Source of all values: a machine-learned model estimating the named method's output, not calculations or measurements. Some random noise has been added.

Next is substitutional P on the Si site at the interface of Si(111) with an overlayer of TiC (remark: an idealized interface), where surrogate r²SCAN puts the segregation energy per atom (most stable interface position minus a position inside the semiconductor) at about -1.4 eV.
The predicted interfacial segregation energy for an extra Ti atom between lattice sites located at the Si(100)/Mo boundary (remark: an idealized interface), using surrogate r²SCAN, is -1.9 eV.
System: an interstitial Ta atom at the Si(110) face beneath a layer of TiPt8 (remark: an idealized interface); functional: surrogate r²SCAN; interface segregation energy: -1.8 eV.
Applied to Y3Si5 on Ge(100) with an extra Ru atom between lattice sites at the interface (remark: an idealized interface), surrogate r²SCAN gives the interfacial dopant segregation energy as about -3.6 eV.
Note on the Sb-on-Si substitution at the VGe2/SiGe(110) interface (remark: an idealized interface): bulk-to-interface transfer energy (dopant energy at the best interface site minus that in the semiconductor) with surrogate r²SCAN is -1.2 eV.
